Machine-learning estimates, not calculations

| Compound | Method | Remark | Separation work [J m⁻²] |
|---|---|---|---|
| Ta2C(0001) deposited on Mg3Nb6O11(0001) | ML-predicted r²SCAN+rVV10 | this method failed a lab check: work of separation | 1.6 |
| Cu6Sn5(001) deposited on TiRu(110) | ML-predicted r²SCAN+rVV10 | - | 2.98 |
| P63/mmc Hf3Al3C5(0001) on I4/mmm Gd2BiO2(101) | ML-predicted r²SCAN+rVV10 | - | 1.97 |
| Fm-3m NaCl(110) on Fd-3m ZnCr2O4(100) | ML-predicted r²SCAN+rVV10 | - | 0.89 |
| Bi2Ir2O7(111) deposited on SrF2(111) | ML-predicted r²SCAN+rVV10 | this method failed a lab check: work of separation | 0.75 |
| Cu6Sn5(001) deposited on NdHg(100) | ML-predicted r²SCAN+rVV10 | - | 2.59 |
| Ag2SiS3(001) deposited on BaSe(100) | ML-predicted r²SCAN+rVV10 | - | 0.74 |
| P21/m ZrTe3(10-1) on Cmc21 Sr2Nb2O7(010) | ML-predicted r²SCAN+rVV10 | this method failed a lab check: work of separation | 0.36 |